formula & symmetry & theory & bulk elastic modulus [GPa] \\
\hline
Ca$_2$S & P6$_3$/mmc & ML-PBEsol & 30.7 \\
CaZn$_3$O$_2$ & C2/m & ML-r2SCAN & 90 \\